Estimated by a model fitted to DFT

surrogate HSE06 run on low quartz (SiO2), copper–arsenic complex (Cu(i)–As(Si)) finished: E_bind (As(Si)^{+1} + Cu(i)^{+2} → (As(Si)-Cu(i))^{+3}, positive means attraction) = -2.2 eV
surrogate HSE06 run on β-Ga2O3, iron–arsenic complex (FeGa–AsO) finished: E_bind (As(O)^{-1} + Fe(Ga)^{0} → (As(O)-Fe(Ga))^{-1}, positive means attraction) = 0.18 eV
ML-HSE06 run on diamond (C), nitrogen–tin complex (N(i)–Sn(C)) (remark: shallow levels aren't counted) finished: (0/+1) level relative to the valence band maximum = 1.98 eV
ML-HSE06 run on zinc-blende GaAs in F-43m, Na on Ga's site next to Se on As's site (remark: shallow levels aren't counted) finished: (-1/0) level relative to the valence band maximum = 0.07 eV
ML-r²SCAN run on GaSb in F-43m, No. 216, diffusion of interstitial gold, zinc-blende, singly negative finished: migration barrier = 0.68 eV
ML-HSE06 run on wurtzite ZnO in P63mc, No. 186, magnesium–cadmium complex (MgZn–CdZn) finished: E_bind (Cd(Zn)^{+1} + Mg(Zn)^{0} → (Cd(Zn)-Mg(Zn))^{+1}, positive means attraction) = 0.03 eV
ML-predicted HSE06 run on HfO2 in Pca21, Ta on Hf's site next to interstitial Be (remark: shallow levels aren't counted) finished: (0/+1) level relative to the valence band maximum = 4.52 eV
ML-estimated HSE06 run on monoclinic ZrO2, interstitial vanadium adjacent to calcium at the zirconium position finished: E_bind (n-type limit, E_F = E_c, positive means attraction) = -0.04 eV